Q: What does ML-r2SCAN+U shifted to the HSE06 gap give for GaTi15O32 (Cm)?
A: The Abbe number (νd) is 12.

Task: estimate the ML-r2SCAN + spin-orbit coupling result for F6TiV2 (No. 164).
Answer: spin splitting of the valence band 0.0 meV

Task: estimate the ML-DFT-r2SCAN result for CoGaHf2MnRe (No. 74).
Answer: energetic preference for ferromagnetism over the lowest-lying alternative ordering -29 meV per magnetic atom

Task: estimate the ML-DFT-r2SCAN result for a neutral Zn vacancy defect in GaNb4Zn (No. 124) (under zinc-rich conditions).
Answer: E_f (unrelaxed) 2.7 eV

Task: estimate the ML-DFT-r2SCAN result for Ac2F2SSe (No. 164).
Answer: predicted min. direct gap (incl. SOC) 2.6 eV

Task: estimate the ML-DFT-r2SCAN result for Al2Ge3Mg3O12 (No. 92).
Answer: phonon free energy at 1000 K -151 meV/atom

Task: estimate the ML-DFT-r2SCAN result for Ge3O8Sr2 (No. 4).
Answer: refraction index 1.7

Task: estimate the ML-DD-r2SCANH with spin-orbit coupling result for AsNaS2 (No. 15).
Answer: minimum direct energy gap less the fundamental gap with the dielectric-dependent hybrid DD-r²SCANH 0.05 eV

Q: What does ML-DFT-r2SCAN give for Ni2Pt6Sn (No. 12)?
A: The Im ε_inter at ħω = 2 eV is 23.

Q: What does ML-DFT-r2SCAN give for Ba3MgPdO6 (R-3c) (at 300 K)?
A: The anharmonic phonon linewidth as a percentage of phonon frequency (weighted by heat capacity) is 2.0.

Task: estimate the ML-DFT-r2SCAN result for Al2B8N3Sb3Sc8 (No. 2).
Answer: net magnetization 0.00 μB per atom

Task: estimate the ML-DFT-r2SCAN result for MgNi2Pt12Zn (No. 8).
Answer: Young's modulus E 222 GPa